a-Si0.65Al0.35O0.64N0.79 by ML-r²SCAN with HSE06's shift (remark: a learned potential made the glass; this method failed a lab check) → estimated Tauc gap 5.05 eV